Estimates from a network trained on simulations:

ML-HSE06 + SOC run on Si1−xGex (x = 0.4375)/Ge heterostructure on Si0.125Ge0.875(110) finished: predicted second layer's gap = 0.69 eV
ML-r2SCAN with HSE06's shift run on melt-quenched amorphous Si–B–Zr–O (18.3 at.% Si, 15.8 at.% B, 1.8 at.% Zr and 64 at.% O) (remark: a learned potential made the glass; this method failed a lab check) finished: refractive index at 633 nm = 1.491
ML-r2SCAN + SOC run on monoclinic K6Tl4In5Br25 (C2) finished: valence spin splitting coefficient α = 0.1114 eV Å
ML-r2SCAN+rVV10 shifted to the HSE06 gap run on triclinic C18H30Cu6Y4O18Mo2 (P-1) finished: efficiency of an ideal solar cell 0.5 μm thick by direct absorption = 2.8 %
ML-r2SCAN run on SnMnRuSi (F-43m) finished: hydrostatic bulk modulus = 150 GPa
ML-r2SCAN+rVV10 run on Ge2H10SeN4 (P-1) finished: hole density of states mass = 6.2 m_e
ML-r2SCAN+U run on orthorhombic Sr3LaMnSbO8 (Amm2) finished: Debye temperature of the mean phonon frequency = 538 K
ML-r2SCAN run on Gd4CdS3 (I4/mmm) finished: plasmonic quality −ε1/ε2 at 633 nm = 0.22